At the ML-r2SCAN+rVV10 with HSE06 band edges level, monolayer h-BN on MoSi2(110) (remark: this method failed a lab check) shows an electron barrier of 2.61 eV.
According to ML-r2SCAN+rVV10 with HSE06 band edges, monolayer ZrS2 on TiC(100) (remark: this method failed a lab check) has an electron barrier of 0.30 eV.
At the ML-r2SCAN+rVV10 with HSE06 band edges level, ML WS2 supported on Ru(11-20) (remark: this method failed a lab check) shows an electron barrier of 0.93 eV.
According to ML-r2SCAN+rVV10 with HSE06 band edges, ML GaS supported on ZrTe2 (remark: this method failed a lab check) has an electron barrier of 1.41 eV.